Estimates, from a fitted model

Columns: ML-estimated band gap energy [eV]; ML-estimated Debye θ [K]; ML-estimated formation energy [eV/atom]
In<sub>0.128</sub>Al<sub>0.512</sub>La<sub>0.13</sub>Ga<sub>0.23</sub>As (No. 186) 1.5, 310, -0.61
K0.88Rb0.12LiSe (P4/nmm) 3.2, 260, -1.4
CrVS<sub>5</sub> 0.8, 300, -0.74
Mg<sub>0.2</sub>Zn<sub>0.8</sub>Se 2.9, 270, -1.0
Tm<sub>2</sub>FeTe<sub>3.68</sub>Se<sub>0.32</sub> 0.51, 190, -1.1
RbCeAgS<sub>3</sub> 1.8, 210, -1.5
InP<sub>0.96</sub>Sb<sub>0.04</sub> 1.3, 300, -0.34
Ba<sub>0.8</sub>Cd<sub>0.2</sub>Li<sub>2</sub>SnS<sub>4</sub> 2.9, 270, -1.3
MgSiP<sub>1.9</sub>Co<sub>0.1</sub> (No. 122) 2.0, 450, -0.53
Mg<sub>0.01</sub>Ba<sub>0.99</sub>ZrS<sub>3</sub> 1.8, 290, -2.1
Rb<sub>0.8</sub>Cs<sub>0.2</sub>Sr<sub>2</sub>Nb<sub>3</sub>O<sub>10</sub> 3.3, 410, -3.0
Na<sub>2</sub>Os<sub>0.6</sub>C<sub>0.4</sub>Br<sub>6</sub> 1.9, 120, -0.9
Na<sub>2</sub>SnCdO<sub>4</sub> 3.5, 430, -1.8
Tl<sub>2</sub>Si<sub>0.8</sub>Sn<sub>0.2</sub>Se<sub>3</sub> 1.6, 120, -0.48
Ca<sub>2</sub>MgTeSe<sub>6</sub> 1.6, 230, -1.2
V<sub>1.9</sub>P<sub>0.1</sub>Pb<sub>4</sub>O<sub>9</sub> 3.2, 220, -1.8
Os<sub>0.25</sub>Ru<sub>0.75</sub>S<sub>2</sub> 1.4, 500, -0.66
N<sub>12</sub>H<sub>8</sub>Se 3.5, 270, 0.23
BaAsSe<sub>3</sub> 1.8, 180, -1.1
YbHoO<sub>3</sub> 4.4, 400, -3.9
manganese diphosphide 0.38, 710, -0.46
SnSO 2.4, 310, -1.2
SrNi<sub>2</sub>O<sub>4</sub> 0.73, 400, -1.7
AlAs<sub>3</sub>N<sub>3</sub>Br<sub>3</sub>F<sub>6</sub> 3.6, 180, -1.3
Pb<sub>2</sub>S<sub>7</sub>Sb<sub>2</sub> (No. 227) 1.4, 190, -0.33
CsLa0.97Ce0.03Se2 3.1, 180, -2.0
Ga<sub>4</sub>Ag<sub>0.28</sub>Cu<sub>1.72</sub>Te<sub>7</sub> 1.1, 220, -0.37
Fe<sub>0.9</sub>Co<sub>0.1</sub>BiO<sub>3</sub> 2.2, 300, -1.5
Zr<sub>2</sub>Te<sub>3.9</sub>Se<sub>0.1</sub>Cl<sub>2</sub>O<sub>11</sub> 4.1, 260, -1.9
Co<sub>2.96</sub>Ni<sub>0.04</sub>O<sub>4</sub> 1.5, 520, -1.4
LiMg<sub>2</sub>Si<sub>4</sub>N<sub>7</sub> 5.7, 890, -1.4
Cs<sub>1.6</sub>K<sub>0.4</sub>IrO<sub>3</sub> 0.64, 190, -1.3